Estimated by a model fitted to DFT

When Fddd RuAl2(001) on Imm2 SrSi6N8(010) is calculated with ML-r2SCAN+rVV10, the work of separation per unit area is 2.32 J/m^2.
We ran ML-r2SCAN+rVV10 on Pb(001) on polar orthorhombic hafnia-structured HfO2(210) (remark: this method failed a lab check: a work of adhesion's change between two substrates) and found that its interface separation energy is 0.63 J/m^2.
We ran ML-r2SCAN+rVV10 on orthorhombic ZrPtGe(101)/proustite Ag3AsS3(11-20) (remark: this method failed a lab check: work of separation) and found that its work of separation per unit area is 1.74 J/m^2.
When cubic YbHg(110)/cubic Cu3VS4(110) is calculated with ML-r2SCAN+rVV10 (remark: this method failed a lab check: work of separation), the work of separation per unit area is 1.77 J/m^2.
When hexagonal ZrB2(0001)/trigonal CaI2(0001) is calculated with ML-r2SCAN+rVV10 (remark: this method failed a lab check: work of separation), the work of separation per unit area is 0.32 J/m^2.
We ran ML-r2SCAN+rVV10 on Ce(001) on PbO(001) (litharge structure) (remark: this method failed a lab check: a work of adhesion's change between two substrates) and found that its interface separation energy is 0.69 J/m^2.
When P21/m ZrTe3(10-1) on Fm-3m Rh(111) is calculated with ML-r2SCAN+rVV10, the work of separation per unit area is 2.19 J/m^2.
We ran ML-r2SCAN+rVV10 on tetragonal Hf3Ge2(111)/orthorhombic LaRh(010) and found that its work of separation per unit area is 2.37 J/m^2.
When cubic ZrRh3(100)/tetragonal Ta2Ni(211) is calculated with ML-r2SCAN+rVV10, the work of separation per unit area is 6.2 J/m^2.
We ran ML-r2SCAN+rVV10 on Zr(0001) on MoN(10−11) (remark: this method has passed no lab check, and failed one on pairs that react) and found that its interface separation energy is 4.5 J/m^2.
We ran ML-r2SCAN+rVV10 on Zn(0001) on N-terminated Ta2N(11−21) (remark: this method has passed no lab check, and failed one on pairs that react) and found that its interface separation energy is 1.36 J/m^2.
We ran ML-r2SCAN+rVV10 on B20 PdGa(110)/monoclinic ZnWO4(010) (remark: this method failed a lab check: work of separation) and found that its work of separation per unit area is 0.78 J/m^2.
We ran ML-r2SCAN+rVV10 on Fm-3m CaO(100) on P-3m1 BaMg2Sb2(10-11) and found that its work of separation per unit area is 0.55 J/m^2.
When cubic ScS(100)/orthorhombic BiVO4(010) is calculated with ML-r2SCAN+rVV10 (remark: this method failed a lab check: work of separation), the work of separation per unit area is 1.66 J/m^2.
We ran ML-r2SCAN+rVV10 on cubic Ge(100)/rhombohedral CaCN2(01-12) and found that its work of separation per unit area is 0.63 J/m^2.
When orthorhombic FeB(210)/Pu2C3-type Y2C3(100) is calculated with ML-r2SCAN+rVV10, the work of separation per unit area is 2.36 J/m^2.
We ran ML-r2SCAN+rVV10 on I4/mmm Mn2Au(110) on Fm-3m K2SiF6(111) (remark: this method failed a lab check: work of separation) and found that its work of separation per unit area is 0.18 J/m^2.
When cubic ScS(100)/fluorite CaF2(110) is calculated with ML-r2SCAN+rVV10 (remark: this method failed a lab check: work of separation), the work of separation per unit area is 0.97 J/m^2.
When C40 NbGe2(10-10)/orthorhombic LaRh(010) is calculated with ML-r2SCAN+rVV10, the work of separation per unit area is 2.61 J/m^2.
We ran ML-r2SCAN+rVV10 on tetragonal Ba2Nb5O9(001)/α2-Ti3Al(0001) and found that its work of separation per unit area is 2.27 J/m^2.
When Ir(111) on IrSi(011) is calculated with ML-r2SCAN+rVV10 (remark: this method has passed no lab check, and failed one on pairs that react), the interface separation energy is 3.77 J/m^2.
We ran ML-r2SCAN+rVV10 on bcc Mo(111)/cubic ZnS(100) (remark: this method failed a lab check: work of separation) and found that its work of separation per unit area is 2.56 J/m^2.
When hexagonal Zn(0001)/β-K2SO4(100) is calculated with ML-r2SCAN+rVV10 (remark: this method failed a lab check: work of separation), the work of separation per unit area is 0.26 J/m^2.
When orthorhombic LaRh(001)/orthorhombic CaTiO3(010) is calculated with ML-r2SCAN+rVV10 (remark: this method failed a lab check: work of separation), the work of separation per unit area is 1.84 J/m^2.
When B2 TiRe(100)/orthorhombic CaAg(010) is calculated with ML-r2SCAN+rVV10, the work of separation per unit area is 2.74 J/m^2.
When tetragonal Sr4P2O(001)/cubic SrSe(100) is calculated with ML-r2SCAN+rVV10, the work of separation per unit area is 0.61 J/m^2.
When rhombohedral B13C2(0001)/orthorhombic Pd3B(010) is calculated with ML-r2SCAN+rVV10, the work of separation per unit area is 3.54 J/m^2.
When β-W(111)/α-Ga(111) is calculated with ML-r2SCAN+rVV10, the work of separation per unit area is 4.21 J/m^2.
We ran ML-r2SCAN+rVV10 on hexagonal TaSi2(0001)/hexagonal LaGa2(0001) and found that its work of separation per unit area is 2.76 J/m^2.
When orthorhombic Pt3Ge2(001)/hexagonal Pd2Si(10-10) is calculated with ML-r2SCAN+rVV10, the work of separation per unit area is 2.61 J/m^2.
When cubic LaRu2(100)/tetragonal MnIr(112) is calculated with ML-r2SCAN+rVV10, the work of separation per unit area is 4.2 J/m^2.
We ran ML-r2SCAN+rVV10 on C2/m Ni3Sn4(20-1) on P63/mmc Ti2GaC(0001) and found that its work of separation per unit area is 3.71 J/m^2.